compound & space group & method & hole mass [m_e] \\
\hline
Sr$_3$La$_2$Te$_6$At$_2$Ir$_2$ & No. 2 & ML-r2SCAN+rVV10 & 1.2 \\
GaZn$_2$SbN$_4$ & No. 14 & ML-r2SCAN+rVV10 & 1.3 \\
ThCaBa$_5$Ge$_2$N$_8$ & No. 2 & ML-DFT (r2SCAN) & 2.1 \\
calcium scandium oxide (CaSc$_2$O$_4$) & No. 59 & ML-r2SCAN+U & 2.2 \\
Fe$_2$SBr$_2$ & No. 146 & ML-r2SCAN+rVV10 & 12 \\
RbMg4Be3AsP4 & C2 & ML-r2SCAN+rVV10 & 0.8 \\
Na3LiBr4 & Cmmm & ML-r2SCAN+rVV10 & 2.2 \\
ZnRbKF$_4$ & No. 107 & ML-DFT (r2SCAN) & 2.0 \\
(VS)$_3$(AsS$_4$)$_2$·2H$_2$O & No. 2 & ML-r2SCAN+U & 9 \\
Ca3HfSi2O9 & P21/c & ML-DFT (r2SCAN) & 6 \\
lithium calcium hexafluoroaluminate (LiCaAlF$_6$) & No. 74 & ML-DFT (r2SCAN) & 9 \\
Na2TlCl3 & Pmc21 & ML-DFT (r2SCAN) & 1.4 \\
CdAg$_2$Na$_2$I$_6$ & No. 12 & ML-DFT (r2SCAN) & 1.1 \\
ZrK$_2$GeTe$_4$ & No. 121 & ML-r2SCAN+rVV10 & 0.7 \\
Na$_2$Yb$_5$O$_{13}$B$_3$ & No. 11 & ML-DFT (r2SCAN) & 12 \\
Ca$_5$Sn$_3$Te$_8$ & No. 166 & ML-r2SCAN+rVV10 & 0.4 \\
PaYS$_4$ & No. 12 & ML-r2SCAN+rVV10 & 1.0 \\
GaCa$_2$SbO$_6$ & No. 148 & ML-r2SCAN+rVV10 & 1.9 \\
K$_6$GeAtCl$_9$ & No. 2 & ML-r2SCAN+rVV10 & 6 \\
PbCu$_7$ZnMg$_7$O$_{16}$ & No. 123 & ML-r2SCAN+U & 0.9 \\
Bi$_2$GeO$_5$ & No. 15 & ML-DFT (r2SCAN) & 2.6 \\
tricalcium diphosphide (Ca$_3$P$_2$) & No. 206 & ML-DFT (r2SCAN) & 6 \\
CaAl2ThO6 & P21/m & ML-DFT (r2SCAN) & 1.9 \\
Rb$_{3}$KSb$_{2}$O$_{5}$ & Cm & ML-DFT (r2SCAN) & 5 \\